Estimates for ideal, clean interfaces

crystal  functional  remark  result
film of Cu(110) on Co2MnAl(110)  ML-predicted r2SCAN+rVV10  -  interface separation energy 3.4 J/m²
film of WB2(0001) on NaLuS2(0001)  ML-predicted r2SCAN+rVV10  this method failed a lab check: work of separation  interface separation energy 0.6 J/m²
film of Ni(100) on Cs2SnCl6(111)  ML-predicted r2SCAN+rVV10  this method failed a lab check: work of separation  interface separation energy 1.2 J/m²
I41/amd LuPO4(100) on I41/amd HfSiO4(100)  ML-predicted r2SCAN+rVV10  -  interface separation energy 2.4 J/m²
film of MgPd(100) on Zr2Se(010)  ML-predicted r2SCAN+rVV10  -  interface separation energy 3 J/m²
VN(001)/Cd(0001) interface  ML-predicted r2SCAN+rVV10  this method has passed no lab check, and failed one on pairs that react  work of interfacial separation per unit area 0.9 J/m²
film of Si(100) on MgGeAs2(001)  ML-predicted r2SCAN+rVV10  -  interface separation energy 1.6 J/m²
film of LaZn(110) on Ir3Ge7(110)  ML-predicted r2SCAN+rVV10  -  interface separation energy 2.7 J/m²
film of MgAu(100) on Mg(10-11)  ML-predicted r2SCAN+rVV10  -  interface separation energy 2.2 J/m²
film of 1T'-MoTe2(001) on YH2(111)  ML-predicted r2SCAN+rVV10  -  interface separation energy 1.3 J/m²
RuB2(210)/Al3Sc(111) interface  ML-predicted r2SCAN+rVV10  this method has passed no lab check, and failed one on pairs that react  work of interfacial separation per unit area 3.1 J/m²
film of TiSi2(001) (Fddd) on PtSi(101)  ML-predicted r2SCAN+rVV10  -  interface separation energy 3.2 J/m²
Pm-3m MgPd(111) on Cmcm ZrGe2(021)  ML-predicted r2SCAN+rVV10  -  interface separation energy 2.7 J/m²
film of Ge(100) on TaON(111)  ML-predicted r2SCAN+rVV10  -  interface separation energy 1.2 J/m²
B-terminated ReB2(0001)/Cu(001) interface  ML-predicted r2SCAN+rVV10  this method has passed no lab check, and failed one on pairs that react  work of interfacial separation per unit area 2.9 J/m²
film of Mo2GaC(0001) on FePd(001)  ML-predicted r2SCAN+rVV10  -  interface separation energy 5.2 J/m²